Surrogate-model predictions for real and hypothetical materials.

Q: What does ML-r²SCAN give for orthorhombic HfAu4Mn2Al (Cmcm)?
A: The estimated electronic band gap is 0.00 eV.

Q: What does ML-B3LYP give for monoclinic PaO(PO4) (C2/c)?
A: The estimated electronic band gap is 5.08 eV.

Task: estimate the ML-r²SCAN result for orthorhombic SrZnAu4Se4S4 (Aea2).
Answer: estimated electronic band gap 0.97 eV

Task: estimate the ML-r²SCAN result for trigonal V5Sc6Sn (P321).
Answer: estimated electronic band gap 0.00 eV